Estimates, from a fitted model

Columns: ML-estimated band gap [electron volts]; ML-estimated thermal conductivity [W/(m K)]; ML-estimated Debye temperature [K]
ordered Rb0.5Li1.5S: 4.19 2.98 372
YNaS10Te4: 1.67 0.85 198
BaLi2Nb2O7: 3.38 1.80 478
RbBaH3: 4.33 2.43 218
Si0.95Cu0.05S2: 2.63 4.55 271
K3TbAs2Se8: 1.66 0.70 162
Te2Cd3Cl2: 2.57 0.64 150
Ca3Si0.66Ge0.34Te: 0.99 0.91 298